Pb(001) on Li2O(110) (antifluorite structure)
functional: ML-r2SCAN+rVV10
remark: this method failed a lab check
reversible work per unit area to separate the interface into two free surfaces: 0.48 J/m²

ZnO(10-10)/Ti3Pd5 interface
functional: ML-r2SCAN meta-GGA
interface energy: -1.00 J/m²

C7H14MnO12(0 1 2) in P-1, #2
functional: ML-r2SCAN meta-GGA
specific surface energy: 0.26 J/m²

La6Zr6Ru3Au3N4 in Pm, (100) surface
functional: ML-r2SCAN meta-GGA
E_ads(O) from r2SCAN: -2.58 eV